Estimated by a model fitted to DFT

With ML-r²SCAN+rVV10, we obtain for a cubic LaPb3 (111)/β-YSF (0001) stack (remark: this method failed a lab check: work of separation) a work of interfacial separation of 0.64 J m⁻². With ML-r²SCAN+rVV10, we obtain for Pm-3n W(100) on P4/nmm PrOI(001) (remark: this method failed a lab check: work of separation) a work of interfacial separation of 0.56 J m⁻². With ML-r²SCAN+rVV10, we obtain for P63/mcm Ta5N6(0001) on P-421c Pd4Se(100) a work of interfacial separation of 3.64 J m⁻². Calculations on a hexagonal ZrNi3 (0001)/rhombohedral Al2O3 (01-12) stack with ML-r²SCAN+rVV10 (remark: this method failed a lab check: work of separation) yield a work of interfacial separation of 1.98 J m⁻². Calculations on a cubic PtAl (111)/B2 TiTc (111) stack with ML-r²SCAN+rVV10 yield a work of interfacial separation of 4.77 J m⁻². With ML-r²SCAN+rVV10, we obtain for a CsCl-type PrHg (110)/cubic RhSi (110) stack a work of interfacial separation of 2.53 J m⁻². Calculations on a tetragonal TaO2 (100)/chalcopyrite ZnSnSb2 (110) stack with ML-r²SCAN+rVV10 (remark: this method failed a lab check: work of separation) yield a work of interfacial separation of 0.57 J m⁻². Calculations on a cubic LaZn (100)/hcp Er (0001) stack with ML-r²SCAN+rVV10 yield a work of interfacial separation of 2.45 J m⁻². Calculations on a hexagonal NiSb (10-11)/orthorhombic Ta3N5 (023) stack with ML-r²SCAN+rVV10 (remark: this method failed a lab check: work of separation) yield a work of interfacial separation of 1.72 J m⁻². With ML-r²SCAN+rVV10, we obtain for a cubic LaPt2 (100)/hexagonal Zr5Ge3 (10-10) stack a work of interfacial separation of 3.17 J m⁻². Calculations on P6/mmm HfB2(11-20) on P63/mmc MoSe2(0001) with ML-r²SCAN+rVV10 (remark: this method failed a lab check: work of separation) yield a work of interfacial separation of 0.82 J m⁻². Calculations on an orthorhombic Hf3AlN (010)/hexagonal WSe2 (0001) stack with ML-r²SCAN+rVV10 (remark: this method failed a lab check: work of separation) yield a work of interfacial separation of 1.5 J m⁻². With ML-r²SCAN+rVV10, we obtain for an orthorhombic InPO4 (011)/tetragonal HfO2 (100) stack a work of interfacial separation of 1.56 J m⁻². Calculations on a tetragonal PtS (101)/tetragonal BaWO4 (001) stack with ML-r²SCAN+rVV10 yield a work of interfacial separation of 0.63 J m⁻². Calculations on R-3m PtCoO2(0001) on P63/mmc Zr(0001) with ML-r²SCAN+rVV10 yield a work of interfacial separation of 7.05 J m⁻². Calculations on an orthorhombic CoAsS (120)/monoclinic ZnSiO3 (110) stack with ML-r²SCAN+rVV10 yield a work of interfacial separation of 0.62 J m⁻². Calculations on a tetragonal PdHg (101)/tetragonal Hf5Te4 (110) stack with ML-r²SCAN+rVV10 yield a work of interfacial separation of 1.46 J m⁻². With ML-r²SCAN+rVV10, we obtain for TiN(001) on Sr-ended SrHfO3(101) (orthorhombic perovskite structure) (remark: this method failed a lab check: a work of adhesion's change between two substrates) a work of separation (WoS) of 1.05 J m⁻². Calculations on P63/mmc Hf(0001) on P-62m CaAgAs(10-10) with ML-r²SCAN+rVV10 (remark: this method failed a lab check: work of separation) yield a work of interfacial separation of 2.89 J m⁻². Calculations on Fm-3m Co(111) on P4/mmm CoPt(001) with ML-r²SCAN+rVV10 yield a work of interfacial separation of 4.79 J m⁻². Calculations on a trigonal SiO2 (01-11)/trigonal BaMg2Bi2 (0001) stack with ML-r²SCAN+rVV10 yield a work of interfacial separation of 1.76 J m⁻². With ML-r²SCAN+rVV10, we obtain for a fcc Pd (110)/hexagonal Sc5Ge3 (0001) stack a work of interfacial separation of 4.92 J m⁻². Calculations on a cubic YZn (110)/cubic ZrB12 (100) stack with ML-r²SCAN+rVV10 yield a work of interfacial separation of 3.68 J m⁻². Calculations on a tetragonal TiH2 (112)/cubic AlP (110) stack with ML-r²SCAN+rVV10 (remark: this method failed a lab check: work of separation) yield a work of interfacial separation of 1.31 J m⁻².